A fitted model's guesses for possibly hypothetical materials (not first-principles results)

strontium monogermanide (space group #62) by ML-r2SCAN => plasma frequency 2.10 eV
Re(0001)/Sr₂TiO₄(001) by ML-r²SCAN+rVV10 with HSE06 band edges => electron barrier 0.31 eV
RhPd2Ga3 (space group P4/mmm) by ML-r2SCAN => plasma frequency 6.10 eV
ordered Cd₀.₅Zn₀.₅S (space group #26), Ga substituting for Zn (GaZn), in the growth limit that most favours this defect by ML-r²SCAN with HSE06 band edges (remark: further charges may be stable) => formation energy with Fermi level in mid gap -0.46 eV
SrLa₂ZnRhO₈ (space group #14) by ML-r²SCAN+U => mean electron effective mass 6.4 m_e
interface of GaAs with Al₀.₆₂₅Ga₀.₃₇₅As₀.₀₆₂₅P₀.₉₃₇₅ on a (001) InP substrate by ML-HSE06 + spin-orbit coupling (remark: this method failed a lab check) => electron barrier from the first layer into the second 0.14 eV
Na₂ScPuS₄ (space group #10) by ML-rev-vdW-DF2 => formation energy -1.78 eV/atom
interface between amorphous Sc₀.₈In₀.₂O₁.₅ and 1L MoS₂ by ML-r²SCAN with hybrid band edges (remark: a learned potential made the glass; this method failed a lab check) => electron barrier 2.13 eV
α-Co₂Si(001) on a tetragonal BaZrN₂(001) substrate by ML-r²SCAN+rVV10 with HSE06 band edges (remark: this method failed a lab check) => electron barrier 0.48 eV
La₂TeO₂ (space group #166) by ML-r²SCAN and r²SCAN+rVV10 => static dielectric constant 17.4
SrMo3(BO3)4 (space group P1) by ML-r²SCAN+U => mean electron effective mass 11.5 m_e
Zn2Pd3Pt3 (space group P63/mmc) by ML-PBEsol => phonon-limited resistivity at 300 K 20.6 μΩ cm
Cu₉Se₆Br₂O₁₈F₄ (space group #6) by ML-r²SCAN+U+rVV10 => estimated band gap 1.38 eV
LaNbSi3 (space group P63/mmc), (10-10) surface by ML-r2SCAN => work function 3.84 eV
face-centered cubic Ac(111) grown on orthorhombic NiSi(011) by ML-r²SCAN+rVV10 (remark: this method failed a lab check) => work of separation 2.96 J/m²
VRh₆Pt(0 0 1) surface (space group #123) by ML-RPBE => adsorption energy of OH by RPBE 0.36 eV
V₄Fe₄Ge₃Si₄ (space group #139) by ML-r2SCAN => bulk modulus 184 GPa
cubic CaS(100) grown on cubic AlSb(110) by ML-r²SCAN+rVV10 (remark: this method failed a lab check) => work of separation 0.39 J/m²
CaAu₄Si₂(0 4 1) surface (space group #65) by ML-r2SCAN => work function 4.31 eV
Nb₁₂CuAl₃ (space group #47), Cu_Al + Al_Cu antisite pair, charge: 0 by ML-r2SCAN => energy to exchange two nearby atoms 0.06 eV
BaCaAu₄In₂(101̄4) surface (space group #166) by an ML model of the study of adsorption in HSE06+D4 (starting from r²SCAN's structures) => adsorption energy of O by HSE06+D4 -0.20 eV
MgCd₂As₂ (space group #142) by ML-r²SCAN and r²SCAN+rVV10 => electronic permittivity 12.9
P₃O₅F (space group #6) by ML-r²SCAN+U => formation energy -2.06 eV/atom
AlScOSe₂ (space group #129) by ML-r2SCAN => mean electron effective mass 0.39 m_e